Surrogate-model predictions

At the ML-predicted HSE06 level, interstitial Zr diffusion in Al2O3 in R-3c (corundum, charge 0) shows a kinetic barrier to long-range diffusion of 2.28 eV.

According to surrogate r2SCAN, the -2 state of Te substituting N and migrating via a N vacancy in Si3N4 (β-phase) has a migration barrier of 5.1 eV.

At the ML-predicted HSE06 level, a complex of Ni on the B sublattice and Ti substituting for B at nearest-neighbour separation in h-BN in P63/mmc shows an energy lowering upon pairing, Ni_B(-1) + Ti_B(0) → Ni_B–Ti_B(-1) of 0.95 eV.

At the surrogate HSE06 level, the 1NN complex of the Sn_W substitutional defect with substitutional Zn on the W site in 2H-WSe2 shows a binding energy (attraction positive) for Sn_W(-1) + Zn_W(0) → Sn_W–Zn_W(-1) of 0.51 eV.